Approximate values from a learned model for real and hypothetical materials (not calculations).

Calculations on Ca₂PO₃N (#2) with ML-DFT-r2SCAN yield an ε∞ of 3.26. With ML-DFT-r2SCAN, we obtain for W₂CuSn (#164) a bulk modulus B of 150 GPa. Calculations on an Al-for-Ti substitution in Ti₂SiO₆ (#62) with ML-r2SCAN with HSE06 band edges (remark: further charges may be stable) yield a (1-/0) thermodynamic transition level above the valence band edge of 1.26 eV. With ML-r2SCAN+rVV10 with HSE06 band edges, we obtain for 1L WSi₂N₄ on a ZrTe₂ electrode (remark: this method failed a lab check) a ΦBn of 2.01 eV.